Surrogate-model predictions

1. baddeleyite-type HfO2, nearest-neighbour pair of S at a site normally held by O and a single Co interstitial: estimated HSE06 (remark: shallow levels aren't counted) distance of the +7/+6 level below the conduction band 4.96 eV
2. α-Al2O3 (R-3c), nearest-neighbor pair of interstitial lithium and titanium replacing an aluminum atom: ML-HSE06 (remark: shallow levels aren't counted) transition level below conduction band (+2/+1) 4.54 eV
3. HfSiO4 (I41/amd), single Nb atom replacing Hf immediately neighbouring the Zn-on-Si substitution: estimated HSE06 (remark: shallow levels aren't counted) charge transition level (-1/-2) below the conduction band minimum 2.6 eV
4. 4H-SiC, Na substituting for C as a nearest neighbour of substitutional N on the C site: estimated HSE06 (remark: shallow levels aren't counted) energy of the +2/+1 transition below the conduction band bottom 2.32 eV